Estimated by a model fitted to DFT

{"formula": "ZrO2", "sg": "P21/c", "case": "B migration by the vacancy mechanism, monoclinic, on Zr's site, paired with a vacancy of Zr, charge -5", "xc": "ML-predicted r²SCAN", "migration barrier [eV]": 2.16}
{"formula": "hexagonal boron nitride", "case": "Nb atom occupying a B lattice site neighboring a Se atom occupying a N lattice site", "xc": "ML-predicted HSE06", "binding energy (positive if they attract) (Nb_B(+2) + Se_N(+1) → Nb_B–Se_N(+3)) [eV]": -1.25}
{"formula": "3C-silicon carbide", "sg": "F4̄3m", "case": "Nᵢ diffusion, singly negative", "xc": "ML-r²SCAN", "migration barrier [eV]": 2.2}
{"formula": "carbon", "sg": "Fd3̄m", "case": "substitutional Ge neighboring substitutional Ni", "xc": "surrogate HSE06", "remark": "shallow levels aren't counted", "transition level above valence band (+1/0) [eV]": 1.16}